Sc4Ta2Ga16Cu2Ir [P6_3mc, hexagonal] by ML-DFT-r2SCAN → imaginary part of the dielectric constant due to interband transitions at 0.5 eV 65
Ta3As4 [P-31m] by ML-DFT-r2SCAN → imaginary part of the dielectric constant due to interband transitions at 0.5 eV 49
Ca4Ni3C5 [C2/m] by ML-DFT-r2SCAN → imaginary part of the dielectric constant due to interband transitions at 0.5 eV 18
ScMnPd2 [I4/mmm] by ML-DFT-r2SCAN → imaginary part of the dielectric constant due to interband transitions at 0.5 eV 49
Y2MnZnCo2Rh2 [P-1] by ML-DFT-r2SCAN → imaginary part of the dielectric constant due to interband transitions at 0.5 eV 61
NbPtSc [Pnma, orthorhombic] by ML-DFT-r2SCAN → imaginary part of the dielectric constant due to interband transitions at 0.5 eV 58
Ca2ZnGe3 [Cm, monoclinic] by ML-DFT-r2SCAN → imaginary part of the dielectric constant due to interband transitions at 0.5 eV 33
BaCa3Pt [Pm-3m, cubic] by ML-DFT-r2SCAN → imaginary part of the dielectric constant due to interband transitions at 0.5 eV 32
GaSiCu [P4/nmm, tetragonal] by ML-DFT-r2SCAN → imaginary part of the dielectric constant due to interband transitions at 0.5 eV 43
Ba2PdPtGa6 [R-3m, rhombohedral] by ML-DFT-r2SCAN → imaginary part of the dielectric constant due to interband transitions at 0.5 eV 52
LuTe [P6_3/mmc, hexagonal] by ML-r2SCAN+rVV10 → imaginary part of the dielectric constant due to interband transitions at 0.5 eV 36
ZrSc6Zn16Ga6 [P2/c, monoclinic] by ML-DFT-r2SCAN → imaginary part of the dielectric constant due to interband transitions at 0.5 eV 65